Estimated by a model fitted to DFT

cubic Sc$_2$O$_3$ in Ia-3, Cl$_{\mathrm{i}}$–F$_{\mathrm{i}}$; surrogate HSE06; pair binding energy for neutral pair from neutral constituents (isolated defects minus complex) 2.59 eV